# Approximate values from a learned model for real and hypothetical materials

crystal, space group, system, functional, result
O in Cu at 750 K, -, -, ML-r²SCAN, free energy of segregation to grain boundaries -0.81 eV
ErY2CuO6, "P1, triclinic", "neutral missing oxygen atom (VO), μ_O at the O-rich limit", ML-r²SCAN, formation energy 2.09 eV